Output of a DFT surrogate for real and hypothetical materials:

Q: What does ML-r2SCAN+rVV10 give for glassy As–Sb–S (19 at.% As, 55 at.% Sb and 26 at.% S) (remark: a learned potential made the glass)?
A: The Young's modulus is 28.7 GPa.

Q: What does ML-r2SCAN+rVV10 give for amorphous Sn44In34Si22 oxide (remark: a learned potential made the glass)?
A: The Young's modulus is 104 GPa.

Q: What does ML-r2SCAN+rVV10 give for amorphous Ta91Ga9 oxide (remark: a learned potential made the glass)?
A: The Young's modulus is 90 GPa.

Q: What does ML-r2SCAN meta-GGA give for glassy Co–Ni–B (55 at.% Co, 3 at.% Ni and 42 at.% B) (remark: a learned potential made the glass; the modulus is about 15% above a fully relaxed glass's)?
A: The Young's modulus is 223 GPa.

Q: What does ML-r2SCAN meta-GGA give for amorphous Ta54Ba46 (remark: a learned potential made the glass; the modulus is about 15% above a fully relaxed glass's)?
A: The Young's modulus is 26.0 GPa.

Task: estimate the ML-r2SCAN+rVV10 result for glassy Ge–As–Sb (35 at.% Ge, 35 at.% As and 30 at.% Sb) (remark: a learned potential made the glass).
Answer: Young's modulus 43.2 GPa

Task: estimate the ML-r2SCAN+rVV10 result for amorphous Si89Mo11 oxynitride with 59% N (remark: a learned potential made the glass).
Answer: Young's modulus 172 GPa

Q: What does ML-r2SCAN+rVV10 give for amorphous N84La16 oxide (remark: a learned potential made the glass)?
A: The Young's modulus is 39.9 GPa.

Q: What does ML-r2SCAN+rVV10 give for glassy Ge-Al-Hf-O-N (cation ratio Ge:Al:Hf = 68:24:8, N/(N+O) = 0.49) (remark: a learned potential made the glass)?
A: The Young's modulus is 128 GPa.

Task: estimate the ML-r2SCAN+rVV10 result for glassy Ge–Te–S (29 at.% Ge, 23 at.% Te and 48 at.% S) (remark: a learned potential made the glass).
Answer: Young's modulus 17.8 GPa

Task: estimate the ML-r2SCAN+rVV10 result for amorphous Sn49In40Mg11 oxide (remark: a learned potential made the glass).
Answer: Young's modulus 120 GPa

Q: What does ML-r2SCAN+rVV10 give for glassy LaZrYOx (La:Zr:Y = 61:31:8) (remark: a learned potential made the glass)?
A: The Young's modulus is 95 GPa.

Q: What does ML-r2SCAN+rVV10 give for glassy B–C (69 at.% B and 31 at.% C, density 2.653 g/cm³) (remark: a learned potential made the glass)?
A: The Young's modulus is 434 GPa.

Q: What does ML-r2SCAN+rVV10 give for glassy TiLaSiOx (Ti:La:Si = 52:36:12) (remark: a learned potential made the glass)?
A: The Young's modulus is 96 GPa.

Q: What does ML-r2SCAN+rVV10 give for glassy In-Al-Y-B-O-N (cation ratio In:Al:Y:B = 61:23:11:5, N/(N+O) = 0.42) (remark: a learned potential made the glass)?
A: The Young's modulus is 112 GPa.

Task: estimate the ML-r2SCAN+rVV10 result for amorphous Hf61Si25Ti14 oxide (remark: a learned potential made the glass).
Answer: Young's modulus 118 GPa

Q: What does ML-r2SCAN meta-GGA give for amorphous Ta78B11Si11 (remark: a learned potential made the glass; the modulus is about 15% above a fully relaxed glass's)?
A: The Young's modulus is 185 GPa.

Task: estimate the ML-r2SCAN meta-GGA result for melt-quenched amorphous Fe–Zr–Hf–B (49 at.% Fe, 16 at.% Zr, 15 at.% Hf and 20 at.% B) (remark: a learned potential made the glass; the modulus is about 15% above a fully relaxed glass's).
Answer: Young's modulus 129 GPa

Task: estimate the ML-r2SCAN+rVV10 result for amorphous Si67N27O6 at 2.504 g/cm³ (remark: a learned potential made the glass).
Answer: Young's modulus 144 GPa

Task: estimate the ML-r2SCAN+rVV10 result for glassy Ni–Si–N–H (42 at.% Ni, 10 at.% Si, 6 at.% N and 42 at.% H, density 2.228 g/cm³) (remark: a learned potential made the glass).
Answer: Young's modulus 131 GPa

Task: estimate the ML-r2SCAN+rVV10 result for glassy Ag–Sb–Te (19 at.% Ag, 55 at.% Sb and 26 at.% Te) (remark: a learned potential made the glass).
Answer: Young's modulus 33.5 GPa

Task: estimate the ML-r2SCAN+rVV10 result for amorphous Ge68S32 oxide (remark: a learned potential made the glass).
Answer: Young's modulus 47.3 GPa

Task: estimate the ML-r2SCAN+rVV10 result for glassy Hf–B–P (29 at.% Hf, 55 at.% B and 16 at.% P, density 2.464 g/cm³) (remark: a learned potential made the glass).
Answer: Young's modulus 231 GPa

Q: What does ML-r2SCAN meta-GGA give for amorphous Co55B35Zr10 (remark: a learned potential made the glass; the modulus is about 15% above a fully relaxed glass's)?
A: The Young's modulus is 204 GPa.